| Compound | Functional | Remark | Density [g/cm³] |
|---|---|---|---|
| amorphous Se<sub>0.37</sub>S<sub>0.33</sub>Ge<sub>0.16</sub>Ga<sub>0.14</sub> | ML-r²SCAN+rVV10 | a learned potential made the glass | 3.67 |
| amorphous As<sub>0.33</sub>In<sub>0.29</sub>Se<sub>0.21</sub>Te<sub>0.17</sub> | ML-r²SCAN+rVV10 | a learned potential made the glass | 5.53 |
| amorphous Ti<sub>0.53</sub>Ca<sub>0.29</sub>Si<sub>0.13</sub>W<sub>0.05</sub> | ML-r2SCAN meta-GGA | a learned potential made the glass | 3.49 |
| amorphous Se<sub>0.98</sub>P<sub>0.02</sub> | ML-r²SCAN+rVV10 | a learned potential made the glass | 4.14 |
| amorphous Si<sub>0.47</sub>Lu<sub>0.45</sub>Zr<sub>0.08</sub>O<sub>1.78</sub> | ML-r²SCAN+rVV10 | a learned potential made the glass | 5.67 |
| amorphous Co<sub>0.91</sub>Zr<sub>0.09</sub> | ML-r2SCAN meta-GGA | a learned potential made the glass | 8.64 |
| amorphous Li<sub>0.5</sub>Al<sub>0.5</sub>O | ML-r²SCAN+rVV10 | a learned potential made the glass | 2.59 |
| amorphous La<sub>0.54</sub>Si<sub>0.46</sub>O<sub>1.73</sub> | ML-r²SCAN+rVV10 | a learned potential made the glass | 4.84 |
| amorphous S<sub>0.52</sub>Se<sub>0.38</sub>Zr<sub>0.1</sub> | ML-r²SCAN+rVV10 | a learned potential made the glass | 3.26 |
| amorphous Nb<sub>0.62</sub>Si<sub>0.24</sub>Zn<sub>0.14</sub>O<sub>2.17</sub> | ML-r²SCAN+rVV10 | a learned potential made the glass | 3.89 |
| amorphous B28Se72 | ML-r²SCAN+rVV10 | a learned potential made the glass | 3.70 |
| amorphous Ni<sub>0.59</sub>Ta<sub>0.35</sub>B<sub>0.06</sub> | ML-r2SCAN meta-GGA | a learned potential made the glass | 12.77 |
| amorphous SiTiO<sub>x</sub> (Si:Ti = 86:14) | ML-r²SCAN+rVV10 | a learned potential made the glass | 2.33 |
| amorphous Pb59B41 oxynitride with 12% N | ML-r²SCAN+rVV10 | a learned potential made the glass | 6.66 |
| amorphous Y93La7 oxide | ML-r²SCAN+rVV10 | a learned potential made the glass | 5.16 |
| amorphous Si86Ni14 oxynitride with 25% N | ML-r²SCAN+rVV10 | a learned potential made the glass | 2.70 |
| amorphous Sc<sub>0.52</sub>Hf<sub>0.48</sub>O<sub>1.74</sub> | ML-r²SCAN+rVV10 | a learned potential made the glass | 6.83 |
| amorphous Hf<sub>0.85</sub>Ga<sub>0.15</sub>O<sub>1.93</sub> | ML-r²SCAN+rVV10 | a learned potential made the glass | 8.98 |
| amorphous Y<sub>0.65</sub>Si<sub>0.2</sub>Al<sub>0.15</sub>O<sub>1.6</sub> | ML-r²SCAN+rVV10 | a learned potential made the glass | 4.45 |
| amorphous Sr39Lu29P16Zn16 oxide | ML-r²SCAN+rVV10 | a learned potential made the glass | 5.74 |
| amorphous Nb85Ti15 oxide | ML-r²SCAN+rVV10 | a learned potential made the glass | 4.16 |
| amorphous B<sub>0.64</sub>P<sub>0.3</sub>Al<sub>0.06</sub>O<sub>1.8</sub> | ML-r²SCAN+rVV10 | a learned potential made the glass | 2.17 |
| amorphous Ti66W11B11C12 | ML-r2SCAN meta-GGA | a learned potential made the glass | 6.33 |
| amorphous Ni<sub>0.77</sub>Si<sub>0.23</sub> | ML-r2SCAN meta-GGA | a learned potential made the glass | 7.96 |